* As3Co2La (space group Pmmn, orthorhombic): ML-r2SCAN+rVV10 modulus of rigidity 57 GPa
* Ba2Pt6SbSi (space group Im-3, cubic): ML-r²SCAN E_form -0.8 eV per atom
* Ba2Mn3O10PbSr (space group Cmc21, orthorhombic), (001) facet, from the bulk band edges: ML-r²SCAN ionization potential 4.7 eV
* Ni2Os4Sc3 (space group C2/m, monoclinic): ML-r2SCAN, quasi-harmonic to first order average linear CTE at 300 K (r2SCAN) 7 10⁻⁶/K
* Mg5TeSe4 (space group P3m1): ML-r2SCAN+rVV10 (remark: without LO-TO splitting) ω_max(Γ) 340 cm⁻¹
* Zr2Cu/6H-SiC(0001): ML-r2SCAN with HSE06 band edges (remark: this method failed a lab check) electron barrier height 1.0 eV
* In0.0625Al0.375Ga0.5625Sb/In0.4375Al0.5625As0.125Sb0.875 on GaSb(110): ML-HSE06 + SOC (remark: this method failed a lab check) conduction band lineup (In0.4375Al0.5625As0.125Sb0.875 measured from In0.0625Al0.375Ga0.5625Sb) 0.0 eV
* AlLi2Pt (space group F-43m, cubic), (110) facet: ML-r²SCAN work function φ 3.9 eV
* Al2MgN4Si (space group Cmc21, orthorhombic): ML-r²SCAN modulus of rigidity 120 GPa
* fcc Cu, In as a dilute alloying solute: ML-r²SCAN ΔH_sol (elemental solute reference) 0.4 eV
* beta-Hf2O9P2: ML-GW (G₀W₀@r2SCAN) predicted E_g 8.1 eV
* Ag3Fe6Ni5 (space group P1, triclinic): ML-r²SCAN ħω_p 5.3 eV
* Ag3Sb/Si(001), with P segregated at the interface: ML-r2SCAN with HSE06 band edges (remark: this method failed a lab check) electron barrier height 0.4 eV
* Pt3Te4 on AlGaN2(0001): ML-r2SCAN with HSE06 band edges (remark: this method failed a lab check) electron barrier height 1.2 eV
* Al13Ge2Zr5 (space group I4/m, tetragonal), (120) facet: ML-r²SCAN work function φ 4.1 eV
* Cd3FeLa3 (space group R-3, rhombohedral), (0001) facet: ML-r²SCAN work function φ 2.8 eV
* TiB2/4H-SiC(0001): ML-r2SCAN with HSE06 band edges (remark: this method failed a lab check) electron barrier height 0.9 eV
* Ba2InC2F5 (space group I4122): ML-r²SCAN static dielectric constant ε_0 12
* TiRe/Si(001): ML-r2SCAN with HSE06 band edges (remark: this method failed a lab check) electron barrier height 0.3 eV
* HfRb2Se12U3 (space group R-3m, rhombohedral): ML-r²SCAN hole effective mass 1.7 m_e
* Ti2Ga3/ZnO(0001): ML-r²SCAN interfacial energy -1.9 J m-2
* amorphous Hf53As25Sb22: ML-r²SCAN (remark: a learned potential made the glass) DC dielectric constant 19
* CdFe4O24Pa4Zn7 (space group R3, rhombohedral): ML-r2SCAN+U CBM effective mass 25 m_e
* Zn0.0625Cd0.9375Te/Hg0.375Cd0.625S0.25Te0.75 interface, pseudomorphic on Hg0.625Mg0.375Te(001): ML-HSE06 + SOC (remark: this method failed a lab check) conduction band lineup (Hg0.375Cd0.625S0.25Te0.75 measured from Zn0.0625Cd0.9375Te) -0.7 eV
* Bi2GeTe4(0001) (R-3m) grown on BiS2(110) (C2/m): ML-r2SCAN+rVV10 (remark: this method failed a lab check) interfacial work of separation 0.3 J m-2
* AlTiZnZr (space group Amm2, orthorhombic): ML-r²SCAN ħω_p 3.0 eV
* Ag2O6SiTe (space group R3, rhombohedral): ML-G0W0 with spin-orbit coupling predicted E_g 2.8 eV
* amorphous GeO2–TiO2–La2O3 (48.7 mol% GeO2, 45.5 mol% TiO2, 5.8 mol% La2O3): ML-r2SCAN+rVV10 (remark: a learned potential made the glass) Young's modulus E 81 GPa
* amorphous Co65Te26P9: ML-r²SCAN (remark: a learned potential made the glass) mass density (ρ) 7.6 g/cm^3
* CsCa2ScO4 (space group I4/mmm): ML-r²SCAN predicted E_g 3.4 eV
* MnSi2 (space group I4/mmm, tetragonal), (110) facet: ML-RPBE RPBE-calculated nitrogen adsorption energy ΔE_N* -0.1 eV
* Hf2Ni3Rh3 (space group Pmmm, orthorhombic): ML-r²SCAN modulus of rigidity 105 GPa